These calculated values have been blurred a little, so none is exact

Compound	Space group	Case	Functional	Remark	Result
4H-SiC	P63mc	extra F atom between lattice sites paired with a single P atom replacing Si at nearest-neighbour distance	approximate HSE06	-	binding energy in the neutral charge state 3.62 eV
rhombohedral LaAlO3	R-3c	O vacancy and Mg occupying one Al site on neighbouring sites	approximate HSE06	-	binding energy in the neutral charge state 3.63 eV
GaN	P63mc	interstitial S diffusion, wurtzite, charge 0	approximate r2SCAN	-	hopping barrier for long-range diffusion (within the (0 0 1) plane) 1.01 eV
SiGe	F-43m	Hf_i [0], ordered zinc-blende, unpaired electrons: 2	approximate r2SCAN	If the spin changes on the way, to 0 unpaired electrons, the barrier in HSE06 could be as low as 1.75 eV	migration barrier (in all three dimensions) 1.81 eV